Surrogate-model predictions for materials that may not exist

ML-DFT-r2SCAN run on triclinic Al3Ca3LiN7Pa [P-1] finished: me* = 4.9 mₑ
ML-HSE06 with spin-orbit coupling where it matters run on K6Ba2Si3HgO12 [I-4] finished: me* = 0.68 mₑ
ML-DFT-r2SCAN run on orthorhombic NdS3Sb [Pnma] finished: me* = 0.55 mₑ
ML-r2SCAN+rVV10 run on C10H16O10S [P-1] finished: me* = 7.3 mₑ
ML-DFT-r2SCAN run on Rb2Ba3Sn4F18 [P-3m1] finished: me* = 1.13 mₑ
ML-DFT-r2SCAN run on orthorhombic Hf4Li3N14NpSi4 [P212121] finished: me* = 12.6 mₑ
ML-DFT-r2SCAN run on rhombohedral CrInO6ScY [R-3c] finished: me* = 0.66 mₑ
ML-r2SCAN+rVV10 run on triclinic C15H10BBrF2N2 [P-1] finished: me* = 4.6 mₑ
ML-r2SCAN+rVV10 run on trigonal sodium thallium palladium bromide NaTlPdBr6 [P-31c] finished: me* = 1.61 mₑ
ML-r2SCAN+U run on MgSnVF6 [P-31c] finished: me* = 0.81 mₑ
ML-DFT-r2SCAN run on trigonal Ba5HfIn3O18Ta3 [P3m1] finished: me* = 2.23 mₑ
ML-r2SCAN+rVV10 run on rhombohedral C9H21BrF3N3Ge [R3c] finished: me* = 1.63 mₑ
ML-r2SCAN+rVV10 run on cubic K3S3Sb [P213] finished: me* = 4.0 mₑ
ML-r2SCAN+rVV10 run on rhombohedral lanthanum silver sulfide LaAg3S3 [R-3] finished: me* = 0.28 mₑ
ML-r2SCAN+rVV10 run on C13H10BF2N3 [P-1] finished: me* = 4.5 mₑ
ML-DFT-r2SCAN run on triclinic thallium gold fluoride Tl2Au5F21 [P-1] finished: me* = 2.30 mₑ